Estimated by a model fitted to DFT

Pm-3m VTc(111) on P4/mmm NbIr(100) | estimated r²SCAN+rVV10 | work of separation: 5.7 J/m²
A15 Nb3Te(110)/orthorhombic Ru2Si(100) | estimated r²SCAN+rVV10 | work of separation: 5.9 J/m²
Im-3m Mo(110) on Pnnm RuSb2(010) | estimated r²SCAN+rVV10 (remark: this method failed a lab check: work of separation) | work of separation: 3 J/m²
hexagonal Dy(10-11)/rhombohedral KPrO2(0001) | estimated r²SCAN+rVV10 (remark: this method failed a lab check: work of separation) | work of separation: 0.5 J/m²
monoclinic Ni3Sn4(100)/fluorite-type HgF2(110) | estimated r²SCAN+rVV10 (remark: this method failed a lab check: work of separation) | work of separation: 2.3 J/m²
Be(0001) in contact with ScB2(10−11) (aluminium diboride type) | estimated r²SCAN+rVV10 (remark: this method has passed no lab check, and failed one on pairs that react) | work of separation: 2.6 J/m²
fcc Pt(100)/rhombohedral PdCoO2(01-12) | estimated r²SCAN+rVV10 | work of separation: 2.4 J/m²
marcasite-type NiSb2(010)/hexagonal Sc2O2S(0001) | estimated r²SCAN+rVV10 (remark: this method failed a lab check: work of separation) | work of separation: 0.3 J/m²
V(110) in contact with LiGaO2(010) (β-NaFeO2 type) | estimated r²SCAN+rVV10 (remark: this method failed a lab check: a work of adhesion's change between two substrates) | work of separation: 2.9 J/m²
tetragonal TaO2(110)/half-Heusler NdPdBi(100) | estimated r²SCAN+rVV10 (remark: this method failed a lab check: work of separation) | work of separation: 1.6 J/m²
Fm-3m SrF2(111) on Fm-3m Tl2PtCl6(111) | estimated r²SCAN+rVV10 | work of separation: 0.3 J/m²
tetragonal BaTe3(100)/trigonal MgBr2(0001) | estimated r²SCAN+rVV10 | work of separation: 0.2 J/m²
hexagonal VP(10-10)/fcc Co(100) | estimated r²SCAN+rVV10 | work of separation: 3.4 J/m²
perovskite Ti3AlC(100)/hexagonal TaB2(10-11) | estimated r²SCAN+rVV10 | work of separation: 3.4 J/m²
monoclinic Nb2Se(100)/trigonal SiTe2(0001) | estimated r²SCAN+rVV10 | work of separation: 1.2 J/m²
hexagonal Ru(10-11)/orthorhombic NiGe(011) | estimated r²SCAN+rVV10 | work of separation: 3.6 J/m²
tetragonal NbAs(101)/tetragonal SrGa4(101) | estimated r²SCAN+rVV10 | work of separation: 2.1 J/m²
monoclinic ScNbO4(010)/rhombohedral AlF3(01-12) | estimated r²SCAN+rVV10 | work of separation: 0.9 J/m²
R-3m HgIn(10-14) on Pmc21 AlInN2(100) [wurtzite (11-20)] | estimated r²SCAN+rVV10 (remark: this method failed a lab check: work of separation) | work of separation: 1.5 J/m²
orthorhombic CoB(210)/tetragonal NbPd3(001) | estimated r²SCAN+rVV10 | work of separation: 4.8 J/m²
1T-PdTe2(0001)/monoclinic ZrS3(001) | estimated r²SCAN+rVV10 (remark: this method failed a lab check: work of separation) | work of separation: 0.3 J/m²
tetragonal W5Si3(100)/cubic Mo3Ga(100) | estimated r²SCAN+rVV10 | work of separation: 4.1 J/m²
chalcopyrite CuAlTe2(110)/orthorhombic LaYO3(100) | estimated r²SCAN+rVV10 | work of separation: 1.4 J/m²
ZrSi2-type HfGe2(021)/hcp Os(10-10) | estimated r²SCAN+rVV10 | work of separation: 3.9 J/m²